Learned estimates of DFT results for known or invented materials (not calculations).

Q: What does ML-hybrid DFT (HSE06) give for In-site Gd (GdIn) in MgSn(InO$_{3}$)$_{2}$ [R$\bar{3}$, No. 148] (remark: further charges may be stable; 4f levels left out)?
A: The acceptor ionization energy (0/-1) is 4.45 eV.

Q: What does ML-hybrid DFT (HSE06) give for interstitial H in Ga2SbSe4 [P4/nnc] (remark: further charges may be stable)?
A: The acceptor ionization energy (0/-1) is 1.46 eV.